# Estimates from a network trained on simulations for materials that may not exist (not calculations)

ML-r²SCAN predicts that Ni₅Ga₃/AlN(0001) has an interfacial energy per unit area (γ_int) of 2.14 J/m^2. ML-r2SCAN+rVV10 predicts that a-Zr₂₄.₃Zn₇.₁Te₂.₉Ge₁.₄O₆₄.₃ (remark: a learned potential made the glass) has a ΔE_f of -3.08 eV/atom. ML-HSE06 + SOC gives the interface of ZnCdTe (Zn content 62.5%) with In₀.₃₇₅Al₀.₃₁₂₅Ga₀.₃₁₂₅Sb on In₀.₂₅Al₀.₇₅Sb(001) (remark: this method failed a lab check) an E_v(Zn₀.₆₂₅Cd₀.₃₇₅Te) - E_v(In₀.₃₇₅Al₀.₃₁₂₅Ga₀.₃₁₂₅Sb) of -0.58 eV. ML-r²SCAN predicts that BiSb₇O₁₉ (C2) (at T = 300 K) has a κ_lat without phonon-isotope scattering of 4.8 W/(m·K). ML-r2SCAN with HSE06 band edges gives CaAu₅/3C-SiC(001) (remark: this method failed a lab check) a Φ_Bn of 0.32 eV. ML-r2SCAN+rVV10 predicts that AgCuLaTe₃ (P2₁/m) has an incompressibility of 41.4 GPa. ML-r²SCAN predicts that CrBaO₄(011) (P2₁/c) (from the bulk band edges) has an ionization potential (IP) of 7.39 eV. ML-r²SCAN predicts that NpLa₂O₆(111̄) (C2/m) has an ionization potential (IP) of 5.45 eV.